Surrogate-model predictions

Crystal & Method & Remark & Work of interfacial separation [J/m2] \\
\hline
hexagonal VP(10-10)/orthorhombic BaH$_2$(100) & ML-estimated r²SCAN+rVV10 & this method failed a lab check: work of separation & 1.3 \\